Properties predicted by machine learning for known or invented materials (not calculations).

| Crystal | Space group | Case | Method | Remark | Result |
|---|---|---|---|---|---|
| HfSe2 | P-3m1 | Ga on Hf's site | ML-r2SCAN+rVV10 with HSE06 band edges | further charges may be stable | acceptor ionization energy (0/−) 0.02 eV |
| Hf5TiNi6O20 | #146 | - | ML-r2SCAN+U and HSE06 | - | static k value 19.2 |
| RbRe(H3PO4)(HPO4)2 | #2 | - | ML-hybrid DFT (HSE06) | - | estimated band gap 2.40 eV |
| amorphous Zn–Ta–Ti–O (17.3 at.% Zn, 14 at.% Ta, 5.5 at.% Ti and 63.2 at.% O) | - | - | ML-r2SCAN+rVV10 | a learned potential made the glass | E 95 GPa |
| Sc3RuGa2 | #162 | - | ML-DFT (r2SCAN) | - | shear modulus G 52 GPa |
| MgPbC | #55 | - | ML-DFT (r2SCAN) | - | heat of formation 0.01 eV atom⁻¹ |
| Zn(0001)/Pb-terminated PbTiO3(100) (tetragonal perovskite structure) interface | - | - | ML-r2SCAN+rVV10 with HSE06 band edges | - | n-type barrier height 1.26 eV |
| MgRu3O9(021) | #11 | - | ML-RPBE | - | RPBE ΔE_ads(*H) -1.44 eV |